Machine-learning estimates, not calculations

{"formula": "4H-carborundum", "case": "complex of Si-site Be and a vanadium interstitial defect", "xc": "ML-HSE", "remark": "shallow levels aren't counted", "(+/0) thermodynamic transition level above the valence band edge [eV]": 1.4}
{"formula": "monoclinic hafnium dioxide", "case": "complex of Hf-site P and a N interstitial defect", "xc": "surrogate HSE", "remark": "shallow levels aren't counted", "(2+/0) thermodynamic transition level above the valence band edge [eV]": 2.3}
{"formula": "theta-Al2O3", "sg": "C2/m", "case": "Ge on Al's site next to interstitial Li", "xc": "ML-HSE", "remark": "shallow levels aren't counted", "(2+/0) thermodynamic transition level above the valence band edge [eV]": 4.41}